Crystal  Theory  Remark  Modulus of elasticity in tension [GPa]
Zr$_{40}$As$_{18}$Te$_{25}$Se$_{17}$ glass (at.%)  ML-r²SCAN+rVV10  a learned potential made the glass  51